Surrogate-model predictions for known or invented materials

ML-r2SCAN+rVV10 run on a-Ti27.3Bi4.5La2.8O65.5 (remark: a learned potential made the glass) finished: formation energy = -3.16 eV/atom
ML-DFT (r2SCAN) run on H impurity in Ni at T = 850 K finished: Gibbs free energy of grain boundary segregation = -0.26 eV
ML-hybrid DFT (HSE06) run on AlGeS3 in R-3 finished: ε∞ = 5.99
ML-r2SCAN+rVV10 run on orthorhombic calcium zirconate (010) deposited on tetragonal strontium molybdate (001) (remark: this method failed a lab check) finished: work of separation W_sep = 1.43 J/m²
an ML model of a dielectric-dependent hybrid + spin-orbit coupling run on Ag0.5K0.5SbO3/yttrium scandate, pseudomorphic on KTaO3(001) (remark: this method failed a lab check) finished: conduction band offset Ec(YScO3) − Ec(K0.5Ag0.5SbO3) = 3.95 eV
an ML model of a dielectric-dependent hybrid + spin-orbit coupling run on β-Al1.25In0.25Ga0.5O3/β-Ga0.75Al1.25O3, pseudomorphic on β-In0.25Ga1.75O3(001) (remark: this method failed a lab check) finished: conduction band offset Ec(β-Al1.25Ga0.75O3) − Ec(β-Al1.25In0.25Ga0.5O3) = 0.37 eV
ML-DFT (r2SCAN) run on CuH5RbY in P21/c finished: formation energy = -0.40 eV/atom
ML-r2SCAN+rVV10 run on Bi4Ge4Li3NpPu2S16 in P-1, temperature: 300 finished: average LTC at room temperature excluding isotope scattering, from r2SCAN Boltzmann transport calculations = 0.87 W m⁻¹ K⁻¹